Surrogate-model predictions

Interstitial Li next to interstitial Mn in alpha-Al2O3 [R-3c] was studied in ML-predicted hybrid DFT (HSE06), where its E_bind ((Li_{i}–Mn_{i})^{3+} formed from Li_{i}^{+} + Mn_{i}^{2+}, positive means attraction) equals -0.6 eV.
The (Li_{i} + Si_{Hf}) complex in monoclinic HfO2 was studied in ML-hybrid DFT (HSE06), where its E_bind (neutral pair from neutral constituents, positive means attraction) equals 1.8 eV.
Si on C's site next to a vacancy of Si in 4H-SiC [P63mc] was studied in estimated hybrid DFT (HSE06), where its E_bind ((Si_{C}–V_{Si})^{+} formed from Si_{C}^{+} + V_{Si}^{0}, positive means attraction) equals 3.18 eV.